Formula; Method; Remark; Electron barrier from the first layer into the second [eV]
junction between AlAsSb (Sb fraction 0.5625) and In0.6875Al0.3125As0.125P0.875, coherently strained to (001)-oriented InP; ML-HSE06 + SOC; this method failed a lab check; -0.27
junction between AlGaAs (Al fraction 0.8125) and SiGe (Ge fraction 0.875), coherently strained to (001)-oriented InP; ML-HSE06 + SOC; this method failed a lab check; -0.38
In0.1875Ga0.8125As/Al0.75Ga0.25As0.5625P0.4375 on GaAs(001); ML-HSE06 + SOC; this method failed a lab check; 0.22
junction between Al0.125Ga0.875As0.125Sb0.875 and GaSb, coherently strained to (001)-oriented InAs; ML-HSE06 + SOC; this method failed a lab check; 0.07
junction between Zn0.1875Mg0.8125S0.75Te0.25 and Al0.75Ga0.25As0.8125P0.1875, coherently strained to (001)-oriented GaAs; ML-HSE06 + SOC; this method failed a lab check; -0.10
junction between AlAsSb (Sb fraction 0.3125) and In0.3125Al0.6875As0.5625Sb0.4375, coherently strained to (001)-oriented GaAs; ML-HSE06 + SOC; this method failed a lab check; 0.07
junction between Ge and Zn0.6875Mg0.3125S0.1875Se0.8125, coherently strained to (001)-oriented GaP; ML-HSE06 + SOC; this method failed a lab check; 0.09
junction between Ge and CdTe, coherently strained to (001)-oriented In0.5625Al0.4375P; ML-HSE06 + SOC; this method failed a lab check; 0.00
junction between GaAsP (P fraction 0.375) and AlGaAs (Al fraction 0.4375), coherently strained to (001)-oriented InP; ML-HSE06 + SOC; this method failed a lab check; 0.24
GaAs/AlAs0.6875Sb0.3125 on InAs(001); ML-HSE06 + SOC; this method failed a lab check; 0.71
junction between In0.125Al0.875As0.5Sb0.5 and Hg0.3125Zn0.4375Cd0.125Mg0.125Te, coherently strained to (001)-oriented InP; ML-HSE06 + SOC; this method failed a lab check; -0.26
junction between Si and SiGe (Ge fraction 0.21875), coherently strained to (001)-oriented InP; ML-HSE06 + SOC; this method failed a lab check; 0.12
junction between In0.625Al0.0625Ga0.3125As and In0.6875Al0.3125As0.4375P0.5625, coherently strained to (001)-oriented InP; ML-HSE06 + SOC; this method failed a lab check; 0.52
GaSb/In0.625Ga0.375As0.5P0.5 on InAs(110); ML-HSE06 + SOC; this method failed a lab check; -0.87
junction between In0.4375Ga0.5625As0.125P0.875 and In0.125Al0.625Ga0.25Sb, coherently strained to (001)-oriented GaAs; ML-HSE06 + SOC; this method failed a lab check; -0.10
junction between In0.1875Ga0.8125As0.25Sb0.75 and GaSb, coherently strained to (001)-oriented In0.0625Al0.9375Sb; ML-HSE06 + SOC; this method failed a lab check; 0.32
junction between Cd0.3125Mg0.6875S0.8125Se0.1875 and InAsP (P fraction 0.625), coherently strained to (001)-oriented GaSb; ML-HSE06 + SOC; this method failed a lab check; -0.71
In0.3125Al0.25Ga0.4375As/Zn0.5Cd0.5S0.125Se0.625Te0.25 on GaAs(001); ML-HSE06 + SOC; this method failed a lab check; -0.21
Al0.375Ga0.625As/Al0.5Ga0.5As on GaP(001); ML-HSE06 + SOC; this method failed a lab check; -0.12
junction between In0.375Al0.625As0.375Sb0.625 and GaSb, coherently strained to (001)-oriented InAs; ML-HSE06 + SOC; this method failed a lab check; -0.16
junction between In0.1875Ga0.8125As0.1875Sb0.8125 and InGaSb (In fraction 0.125), coherently strained to (001)-oriented AlSb; ML-HSE06 + SOC; this method failed a lab check; 0.20
junction between ZnCdSe (Zn fraction 0.1875) and In0.0625Al0.9375As0.0625Sb0.9375, coherently strained to (001)-oriented Al0.375Ga0.625Sb; ML-HSE06 + SOC; this method failed a lab check; 1.20
junction between In0.1875Al0.8125As0.1875Sb0.8125 and InGaSb (In fraction 0.5625), coherently strained to (001)-oriented InAs; ML-HSE06 + SOC; this method failed a lab check; -0.56
junction between GaAs and In0.0625Al0.3125Ga0.625As, coherently strained to (001)-oriented InP; ML-HSE06 + SOC; this method failed a lab check; 0.24
junction between GaAsP (P fraction 0.3125) and InAlP (In fraction 0.625), coherently strained to (001)-oriented AlAs0.75Sb0.25; ML-HSE06 + SOC; this method failed a lab check; 0.33
junction between In0.125Ga0.875As0.9375P0.0625 and CdMgS (Cd fraction 0.375), coherently strained to (001)-oriented GaAs; ML-HSE06 + SOC; this method failed a lab check; 0.16
junction between InSb and MgSe, coherently strained to (110)-oriented InP; ML-HSE06 + SOC; this method failed a lab check; 0.72
In0.8125Ga0.1875As/Hg0.5Zn0.5Te on In0.875Ga0.125As(001); ML-HSE06 + SOC; this method failed a lab check; 0.69
junction between Al0.3125Ga0.6875As0.4375P0.5625 and AlAs, coherently strained to (110)-oriented GaAs; ML-HSE06 + SOC; this method failed a lab check; -0.15
Si0.34375Ge0.65625/Si0.28125Ge0.71875 on Si(001); ML-HSE06 + SOC; this method failed a lab check; 0.03
junction between AlAs and AlGaP (Al fraction 0.625), coherently strained to (001)-oriented In0.1875Ga0.8125P; ML-HSE06 + SOC; this method failed a lab check; -0.01
junction between InGaSb (In fraction 0.75) and InGaSb (In fraction 0.3125), coherently strained to (110)-oriented InAs; ML-HSE06 + SOC; this method failed a lab check; 0.09